Estimated by a model fitted to DFT

With estimated HSE06, we obtain for a complex of a vacancy left by a missing O atom and Fe substituting for Hf at nearest-neighbour separation in m-HfO2 a neutral binding energy of 5.05 eV.

Calculations on a single Al atom replacing C and one Nb atom in place of a host C atom on neighbouring sites in 4H-SiC [P63mc] with estimated HSE06 yield a stabilization energy of the pair in Al_C(+1) + Nb_C(+1) → Al_C–Nb_C(+2) of 0.63 eV.